Within ML-r²SCAN with HSE06 band edges, Sc2Sb in contact with InGaP2(001) (remark: this method failed a lab check) is found to have a Schottky barrier to the conduction band of 0.56 eV. Si-site P in orthorhombic Ca3SiO [Imma] was studied in ML-hybrid DFT (HSE06) (remark: further charges may be stable), where its (+/0) defect level above the top of the valence band equals 0.60 eV. Within ML-DFT (r2SCAN), tetragonal Y4CoCu4Ni2 intermetallic [P4_2/ncm] is found to have an estimated band gap of 0.00 eV. Within ML-r²SCAN+rVV10, the monoclinic Sm(OH)2Cl (10-1) surface [P2_1/m] (from the bulk band edges) (remark: 4f levels left out) is found to have an ionization energy of 6.92 eV. Within an ML model of a dielectric-dependent hybrid with spin–orbit coupling, PbTiO3/YSc0.25In0.75O3 on SrTiO3(001) (remark: this method failed a lab check) is found to have a barrier height for holes going from PbTiO3 to YSc0.25In0.75O3 of 1.09 eV. Within ML-hybrid DFT (HSE06), cubic cesium cadmium fluoride (CsCdF3) [Pm-3m] is found to have an electronic contribution to the dielectric constant of 2.40. Within ML-DFT (r2SCAN), a neutral missing Ba atom in rhombohedral barium nickel antimonide (BaNi4Sb2) [R-3m] (Ba-rich) is found to have a defect formation enthalpy ΔH_f of 3.02 eV. Within ML-r²SCAN+rVV10, orthorhombic cesium scandium telluride (CsSc3Te5) [Aem2] (remark: without LO-TO splitting) is found to have a top zone-centre optical mode of 265 cm-1.